Values estimated by a neural network for known or invented materials (not calculations):

ML-r2SCAN+rVV10 shifted to the HSE06 gap run on Rb₄CaCr₃Cl₁₂ in I4/m finished: energy at which direct absorption first reaches 1 per micrometre = 2.62 eV
ML-r2SCAN+U shifted to the HSE06 gap run on FeNi₂(AsO₄)₂ in R-3 finished: energy at which direct absorption first reaches 1 per micrometre = 3.79 eV
ML-r2SCAN+rVV10 shifted to the HSE06 gap run on CaPaF6 in C2/m finished: energy at which direct absorption first reaches 1 per micrometre = 4.53 eV
ML-r2SCAN+U shifted to the HSE06 gap run on Na₃Ni₂F₇ in Cmc2₁ finished: energy at which direct absorption first reaches 1 per micrometre = 6.38 eV
ML-r2SCAN shifted to the HSE06 gap + spin-orbit coupling run on Na3Sr3LaTm2Tl6Te12 in P-1 finished: energy at which direct absorption first reaches 1 per micrometre = 2.02 eV
ML-r2SCAN+rVV10 shifted to the HSE06 gap run on Rb6Na3Hf2Sc9S28 in P-1 finished: energy at which direct absorption first reaches 1 per micrometre = 2.91 eV
ML-r2SCAN+rVV10 shifted to the HSE06 gap run on K₆ZnSe₄ in P6₃mc finished: energy at which direct absorption first reaches 1 per micrometre = 2.67 eV
ML-r2SCAN shifted to the HSE06 gap run on BaSr₃Ca₂Si₄O₁₄ in P2/m finished: energy at which direct absorption first reaches 1 per micrometre = 7.00 eV
ML-r2SCAN shifted to the HSE06 gap run on Ba₂MgUO₆ in P2₁/c finished: energy at which direct absorption first reaches 1 per micrometre = 4.55 eV
ML-r2SCAN shifted to the HSE06 gap run on Sr₃Cu₆Si₃As₂S₁₇ in P-1 finished: energy at which direct absorption first reaches 1 per micrometre = 2.62 eV
ML-r2SCAN+U shifted to the HSE06 gap run on Na₂Nb₆MgCl₁₈ in R-3 finished: energy at which direct absorption first reaches 1 per micrometre = 1.62 eV
ML-r2SCAN+rVV10 shifted to the HSE06 gap run on K₇RbMn₈Te₃As₄Se₂₁ in P2₁ finished: energy at which direct absorption first reaches 1 per micrometre = 2.04 eV
ML-r2SCAN shifted to the HSE06 gap run on K₃C₆O₂N₈H in C2/c finished: energy at which direct absorption first reaches 1 per micrometre = 4.50 eV
ML-r2SCAN shifted to the HSE06 gap run on Sr₄₂Si₁₇N₂O₁₀ in Pc finished: energy at which direct absorption first reaches 1 per micrometre = 0.94 eV
ML-r2SCAN+U shifted to the HSE06 gap run on ZnNdCo₄O₇ in Cmc2₁ finished: energy at which direct absorption first reaches 1 per micrometre = 2.35 eV
ML-r2SCAN shifted to the HSE06 gap run on EuCuTeO₆ in P-31c finished: energy at which direct absorption first reaches 1 per micrometre = 2.57 eV